Estimates only: a machine-learned model predicted what each named method would give, and no value below is a calculation or measurement. Some random noise has been added.

When a pair of adjacent defects in monolayer WSe2 comprising P substituting for W and substitutional Nb on the W site is treated with ML-HSE06, the binding energy (drop in energy from two distant neutral defects to one neutral pair) is about 1.1 eV.
Within the ML-HSE06 approximation, the binding energy for interstitial Nb in the first coordination shell of Ti at an interstitial site in wurtzite GaN (remark: all defects neutral) takes the value 1.81 eV.
The ML-HSE06 result for the defect-pair binding energy of a pair of adjacent defects in BAs comprising a single Sr atom replacing B and a single Au interstitial (remark: all defects neutral) is 1.9 eV.
As for the vanadium interstitial immediately neighbouring one Ta atom in place of a host Ge atom in GeO2 (P42/mnm), the neutral binding energy (referenced to the two isolated neutral defects, positive if pairing is favoured) with ML-HSE06 comes out at 0.08 eV.
